Machine-learning estimates, not calculations

a P4/nmm CaHBr (001)/Fd-3m ZnRh2O4 (100) junction was studied in estimated r2SCAN+rVV10, where its ideal work of separation equals 0.5 J/m2.
a Pm-3m NdCd (100)/Fm-3m CaO (100) junction was studied in estimated r2SCAN+rVV10 (remark: this method failed a lab check: work of separation), where its ideal work of separation equals 0.9 J/m2.
Within estimated r2SCAN+rVV10, a C2/c BiO2 (100)/Fddd RuAl2 (111) junction is found to have an ideal work of separation of 4.3 J/m2.
Within estimated r2SCAN+rVV10, a P-3m1 Ge2As2Te5 (0001)/Fm-3m LiF (100) junction is found to have an ideal work of separation of 0.2 J/m2.
an Im-3m Cs (100)/Fd-3m LaPt2 (100) junction was studied in estimated r2SCAN+rVV10, where its ideal work of separation equals 1 J/m2.
a P4/nmm ZrS (001)/P-3m1 MgI2 (01-11) junction was studied in estimated r2SCAN+rVV10 (remark: this method failed a lab check: work of separation), where its ideal work of separation equals 0.3 J/m2.
Within estimated r2SCAN+rVV10, a Pm-3m HfRu (110)/P2_1/m ZrSe3 (001) junction (remark: this method failed a lab check: work of separation) is found to have an ideal work of separation of 2 J/m2.
Within estimated r2SCAN+rVV10, an I4/mcm Hf2Si (211)/P-6m2 WN (10-10) junction is found to have an ideal work of separation of 3.2 J/m2.
Within estimated r2SCAN+rVV10, a P6_3/mmc Ti (10-11)/Pnnm OsSb2 (010) junction (remark: this method failed a lab check: work of separation) is found to have an ideal work of separation of 3.4 J/m2.
Sb (0001)/BaO (001) was studied in estimated r2SCAN+rVV10 (remark: this method failed a lab check: a work of adhesion's change between two substrates), where its ideal work of separation equals 0.4 J/m2.
Within estimated r2SCAN+rVV10, a C2/m CuAl (001)/Fm-3m Li2Te (111) junction (remark: this method failed a lab check: work of separation) is found to have an ideal work of separation of 1 J/m2.
Within estimated r2SCAN+rVV10, a R-3m As (0001)/P6_3/mmc Cr2AlC (0001) junction is found to have an ideal work of separation of 2.3 J/m2.